Neural-network predictions for real and hypothetical materials (not calculations):

CsAl3FeGe3P4 in C2 by ML-DFT-r2SCAN => shear modulus G 41.2 GPa
amorphous Al54Si43La3 oxynitride with 40% N by ML-DFT-r2SCAN (remark: a learned potential made the glass) => estimated Eg (with band tails) 3.19 eV
crystalline AgTi on top of a-ZrO₂ by ML-DFT-r2SCAN (remark: a learned potential made the glass; this method failed a lab check) => effective work function (EWF) 3.68 eV
Zr₆SiSb₂(101̄0) slab in P6̄2m, no. 189 by ML-DFT-r2SCAN => E_vac − EF 3.75 eV
Si0.21875Ge0.78125/Si on Ge(110) by ML-HSE06 + spin-orbit coupling (remark: this method failed a lab check) => electron barrier from the first layer into the second layer -0.44 eV
ZnV₃O₇ in P1̄, no. 2 by ML-r2SCAN+U => hole effective mass mh* 5.7 m0
Sr₂Zr₃O₈ in C2/m, no. 12, Co(Zr) defect by ML-DFT-HSE06 (remark: further charges may be stable) => E(0/−) - E_VBM 1.65 eV
junction between β-Al₁.₂₅In₀.₅Ga₀.₂₅O₃ and β-Al₁.₂₅In₀.₂₅Ga₀.₅O₃ (substrate: β-Al₀.₇₅Ga₁.₂₅O₃(2̄01)) by an ML model of a dielectric-dependent hybrid + spin-orbit coupling (remark: this method failed a lab check) => hole barrier from the first layer into the second layer 0.27 eV
junction between Ge₁₋ₓSnₓ (x = 0.09375) and In₀.₅₆₂₅Al₀.₁₂₅Ga₀.₃₁₂₅P (substrate: Si₀.₇₅Ge₀.₂₅(110)) by ML-HSE06 + spin-orbit coupling (remark: this method failed a lab check) => electron barrier from the first layer into the second layer 0.33 eV
SrCoOS(112̄0) slab in P6₃mc, no. 186 by ML-r2SCAN+U => E_vac − E_VBM 4.48 eV
TiPdIr₂ in Fm3̄m, no. 225, neutral V(Pd) defect, Pd-rich limit by ML-DFT-r2SCAN => formation enthalpy 1.63 eV
Hf-terminated strontium hafnate (101) covered by thallium(0001) by ML-r2SCAN+rVV10 with HSE06 band edges => electron injection barrier 2.36 eV
InGaAl₂S₄(112) slab in I422, no. 97 by ML-DFT-r2SCAN => E_vac − E_VBM 5.26 eV
TiRu(110) deposited on trigonal silica(101̄0) by ML-r2SCAN+rVV10 with HSE06 band edges (remark: this method failed a lab check) => electron injection barrier 3.10 eV
ZnMn₃O₁₀ in P1̄, no. 2 by ML-HSE06, on the structure from r2SCAN+U => high-frequency relative permittivity 4.21
SiAlOxNy glass (Si:Al = 63:37, O:N = 92:8) by ML-DFT-r2SCAN (remark: a learned potential made the glass) => energy of formation (E_form) -2.79 eV atom⁻¹
TlF₃ (thallium(III) fluoride) in Pnma, no. 62, (100)-oriented surface, from the bulk band edges by ML-DFT-r2SCAN => E_vac − E_VBM 10.33 eV
Ga2(SeO4)3 in R-3 by ML-DFT-r2SCAN => conduction-band effective mass 0.48 m0
Pt3Ir in Fm-3m, (111) surface by an ML model of the study of adsorption in HSE06 (starting from r2SCAN's structures) => OH adsorption energy (HSE06) 0.54 eV
Ge₀.₄₉Zn₀.₂₆Ta₀.₁₃Si₀.₁₂O₁.₈₀₅ glass by ML-DFT-r2SCAN (remark: a learned potential made the glass) => low-frequency dielectric constant 9.1
GaAuIn in P-62m by ML-PBEsol + spin-orbit coupling => intrinsic resistivity at 300 K 16.7 uOhm cm
Mg₂Rh₄AlSn(101) slab in P4/mmm, no. 123 by ML-DFT-r2SCAN => specific surface energy 2.06 J m-2
Sr₁₈Mg₁₂Ag₅Rh₅ in Cm, no. 8 by ML-DFT-r2SCAN => ωp 2.12 eV
ZnSnSiO₅ in Pnma, no. 62 by ML-r2SCAN+rVV10 => hole effective mass mh* 3.02 m0